Machine-learning estimates, not calculations

We ran ML-estimated r²SCAN on As migration by the interstitial mechanism in HfO2 (Pca21) (polar orthorhombic, charge +3) and found that its migration barrier is 2.13 eV.